Within ML-HSE06 with spin–orbit coupling, In0.1875Al0.125Ga0.6875As0.5P0.5/Zn0.5625Cd0.4375S on Al0.5Ga0.5P(110) (remark: this method failed a lab check) is found to have a barrier height for electrons going from In0.1875Al0.125Ga0.6875As0.5P0.5 to Zn0.5625Cd0.4375S of -0.26 eV. the AlP/In0.1875Al0.25Ga0.5625As0.5P0.5 heterojunction, strained to GaAs (001) was studied in ML-HSE06 with spin–orbit coupling (remark: this method failed a lab check), where its barrier height for electrons going from AlP to In0.1875Al0.25Ga0.5625As0.5P0.5 equals 0.62 eV. Within ML-HSE06 with spin–orbit coupling, the AlGaAs (Al content 31.25%)/In0.5Ga0.5As0.125P0.875 heterojunction, strained to GaAs0.875P0.125 (001) (remark: this method failed a lab check) is found to have a barrier height for electrons going from Al0.3125Ga0.6875As to In0.5Ga0.5As0.125P0.875 of -0.16 eV. Within ML-HSE06 with spin–orbit coupling, GaSb/InAs0.875Sb0.125 on InAs(110) (remark: this method failed a lab check) is found to have a barrier height for electrons going from GaSb to InAs0.875Sb0.125 of -0.91 eV. Within ML-HSE06 with spin–orbit coupling, the InPSb (Sb content 25%)/AlAsP (P content 62.5%) heterojunction, strained to InP (110) (remark: this method failed a lab check) is found to have a barrier height for electrons going from InP0.75Sb0.25 to AlAs0.375P0.625 of 0.15 eV. Within ML-HSE06 with spin–orbit coupling, the SiGe (Ge content 96.875%)/SiGe (Ge content 31.25%) heterojunction, strained to Si0.25Ge0.75 (110) (remark: this method failed a lab check) is found to have a barrier height for electrons going from Si0.03125Ge0.96875 to Si0.6875Ge0.3125 of -0.26 eV. Within ML-HSE06 with spin–orbit coupling, the InGaAs (In content 75%)/CdS heterojunction, strained to In0.375Ga0.625As (001) (remark: this method failed a lab check) is found to have a barrier height for electrons going from In0.75Ga0.25As to CdS of 0.15 eV. Within ML-HSE06 with spin–orbit coupling, the InGaAs (In content 43.75%)/In0.3125Al0.6875As0.25P0.75 heterojunction, strained to In0.3125Al0.25Ga0.4375As (110) (remark: this method failed a lab check) is found to have a barrier height for electrons going from In0.4375Ga0.5625As to In0.3125Al0.6875As0.25P0.75 of 0.55 eV. the InGaAs (In content 31.25%)/ZnCdS (Zn content 37.5%) heterojunction, strained to GaAs (110) was studied in ML-HSE06 with spin–orbit coupling (remark: this method failed a lab check), where its barrier height for electrons going from In0.3125Ga0.6875As to Zn0.375Cd0.625S equals -0.08 eV. Si0.71875Ge0.15625Sn0.125/Si0.28125Ge0.65625Sn0.0625 on Si0.5Ge0.5(001) was studied in ML-HSE06 with spin–orbit coupling (remark: this method failed a lab check), where its barrier height for electrons going from Si0.71875Ge0.15625Sn0.125 to Si0.28125Ge0.65625Sn0.0625 equals 0.20 eV. Within ML-HSE06 with spin–orbit coupling, Zn0.875Mg0.125Se/In0.125Ga0.875As on GaAs(110) (remark: this method failed a lab check) is found to have a barrier height for electrons going from Zn0.875Mg0.125Se to In0.125Ga0.875As of -0.20 eV. Within ML-HSE06 with spin–orbit coupling, Si0.875Ge0.125/Ge on Si0.875Ge0.125(110) (remark: this method failed a lab check) is found to have a barrier height for electrons going from Si0.875Ge0.125 to Ge of 0.16 eV. the Ge/Al0.375Ga0.625P0.9375Sb0.0625 heterojunction, strained to Ge (001) was studied in ML-HSE06 with spin–orbit coupling (remark: this method failed a lab check), where its barrier height for electrons going from Ge to Al0.375Ga0.625P0.9375Sb0.0625 equals -0.11 eV. Within ML-HSE06 with spin–orbit coupling, the InAsP (P content 87.5%)/InGaSb (In content 50%) heterojunction, strained to InSb (110) (remark: this method failed a lab check) is found to have a barrier height for electrons going from InAs0.125P0.875 to In0.5Ga0.5Sb of 0.57 eV. Within ML-HSE06 with spin–orbit coupling, the Si0.5625Ge0.3125Sn0.125/SiGe (Ge content 28.125%) heterojunction, strained to Si0.875Sn0.125 (001) (remark: this method failed a lab check) is found to have a barrier height for electrons going from Si0.5625Ge0.3125Sn0.125 to Si0.71875Ge0.28125 of -0.23 eV. Within ML-HSE06 with spin–orbit coupling, the GaAsSb (Sb content 56.25%)/GaAsSb (Sb content 75%) heterojunction, strained to InAs (001) (remark: this method failed a lab check) is found to have a barrier height for electrons going from GaAs0.4375Sb0.5625 to GaAs0.25Sb0.75 of 0.12 eV. InAs/In0.375Al0.625As0.625Sb0.375 on InP(001) was studied in ML-HSE06 with spin–orbit coupling (remark: this method failed a lab check), where its barrier height for electrons going from InAs to In0.375Al0.625As0.625Sb0.375 equals 1.03 eV. Within ML-HSE06 with spin–orbit coupling, the ZnSe/In0.875Ga0.125As0.8125Sb0.1875 heterojunction, strained to AlSb (001) (remark: this method failed a lab check) is found to have a barrier height for electrons going from ZnSe to In0.875Ga0.125As0.8125Sb0.1875 of -0.59 eV. the In0.4375Al0.1875Ga0.375As0.5Sb0.5/GaP heterojunction, strained to AlAs0.375Sb0.625 (110) was studied in ML-HSE06 with spin–orbit coupling (remark: this method failed a lab check), where its barrier height for electrons going from In0.4375Al0.1875Ga0.375As0.5Sb0.5 to GaP equals -0.33 eV. Within ML-HSE06 with spin–orbit coupling, AlSb/In0.8125Al0.1875As on AlSb(110) (remark: this method failed a lab check) is found to have a barrier height for electrons going from AlSb to In0.8125Al0.1875As of -1.38 eV. the CdTe/ZnCdTe (Zn content 6.25%) heterojunction, strained to CdTe (001) was studied in ML-HSE06 with spin–orbit coupling (remark: this method failed a lab check), where its barrier height for electrons going from CdTe to Zn0.0625Cd0.9375Te equals 0.01 eV. the GaSb/In0.25Ga0.75As0.3125Sb0.6875 heterojunction, strained to InAs0.8125Sb0.1875 (001) was studied in ML-HSE06 with spin–orbit coupling (remark: this method failed a lab check), where its barrier height for electrons going from GaSb to In0.25Ga0.75As0.3125Sb0.6875 equals -0.37 eV. the In0.5625Al0.0625Ga0.375As/AlAsSb (Sb content 43.75%) heterojunction, strained to GaAs (001) was studied in ML-HSE06 with spin–orbit coupling (remark: this method failed a lab check), where its barrier height for electrons going from In0.5625Al0.0625Ga0.375As to AlAs0.5625Sb0.4375 equals 0.43 eV. the GaAlAs (Ga content 25%)/InAsP (P content 75%) heterojunction, strained to InP (001) was studied in ML-HSE06 with spin–orbit coupling (remark: this method failed a lab check), where its barrier height for electrons going from Ga0.25Al0.75As to InAs0.25P0.75 equals -0.54 eV.